At the ML-r²SCAN+U level, orthorhombic BaZn2F8 (P21212) shows a mh* of 6.4 m_0.